# Learned estimates of DFT results (not calculations)

When bilayer TaSe2Cl2 is calculated with ML-r2SCAN+rVV10 (remark: this method failed a lab check), the reversible work of separation per unit interface area is 0.23 J/m^2.

We ran ML-DFT (r2SCAN) on CuGa<sub>2</sub> in contact with Ge (111) and found that its interface energy is 0.6 J/m^2.

We ran ML-DFT (r2SCAN) on the (112) Ge<sub>2</sub>W<sub>3</sub> surface (#139) and found that its surface energy is 1.6 J/m^2.

We ran ML-DFT (r2SCAN) on the neutral Bi vacancy in bismuth indate (BiInO<sub>3</sub>) (#185) (at the Bi-rich extreme) and found that its defect formation energy is 5.9 eV.